Estimates for ideal, clean interfaces

{"compound": "V6Si5(010)/rubidium fluoride (100) stack", "method": "surrogate r2SCAN+rVV10", "remark": "this method failed a lab check: work of separation", "W_sep [J/m^2]": 0.7}
{"compound": "thulium(10-10)/tetrairon nitride (111) stack", "method": "surrogate r2SCAN+rVV10", "W_sep [J/m^2]": 3.6}
{"compound": "Gd2BiO2(001)/MgAu(111) stack", "method": "surrogate r2SCAN+rVV10", "W_sep [J/m^2]": 2}
{"compound": "Zr5Te4(110)/calcium(110) stack", "method": "surrogate r2SCAN+rVV10", "W_sep [J/m^2]": 1.1}
{"compound": "R-3m PdCoO2(0001) on R-3 CrI3(0001)", "method": "surrogate r2SCAN+rVV10", "remark": "this method failed a lab check: work of separation", "W_sep [J/m^2]": 1.6}
{"compound": "Cu2CdGeTe4(001)/hafnium silicate (110) stack", "method": "surrogate r2SCAN+rVV10", "W_sep [J/m^2]": 0.3}
{"compound": "Ge2ON2(100)/tetragonal barium titanate (110) stack", "method": "surrogate r2SCAN+rVV10", "W_sep [J/m^2]": 3.1}
{"compound": "interface between cobalt(0001) and Si-terminated pentamolybdenum trisilicide (110)", "method": "surrogate r2SCAN+rVV10", "remark": "this method has passed no lab check, and failed one on pairs that react", "W_sep [J/m^2]": 4.2}
{"compound": "vanadium nitride (100)/Zr2InN(0001) stack", "method": "surrogate r2SCAN+rVV10", "W_sep [J/m^2]": 3.8}
{"compound": "interface between AgMg(110) and Mo-terminated trimolybdenum silicide (110)", "method": "surrogate r2SCAN+rVV10", "remark": "this method has passed no lab check, and failed one on pairs that react", "W_sep [J/m^2]": 2.7}
{"compound": "nickel monosilicide (001)/beryllium fluoride (10-10) stack", "method": "surrogate r2SCAN+rVV10", "remark": "this method failed a lab check: work of separation", "W_sep [J/m^2]": 0.6}
{"compound": "pentatitanium trisilicide (10-10)/zirconium dihydride (101) stack", "method": "surrogate r2SCAN+rVV10", "W_sep [J/m^2]": 3.1}
{"compound": "zirconium dodecaboride (111)/Co2MnAl(111) stack", "method": "surrogate r2SCAN+rVV10", "W_sep [J/m^2]": 5.2}
{"compound": "titanium trialuminide (001)/tungsten carbide (10-10) stack", "method": "surrogate r2SCAN+rVV10", "W_sep [J/m^2]": 4.5}
{"compound": "hafnium disulfide (0001)/sodium selenide (111) stack", "method": "surrogate r2SCAN+rVV10", "W_sep [J/m^2]": 0.3}
{"compound": "Im-3m W(100) on Cmcm NbB(001)", "method": "surrogate r2SCAN+rVV10", "W_sep [J/m^2]": 5.9}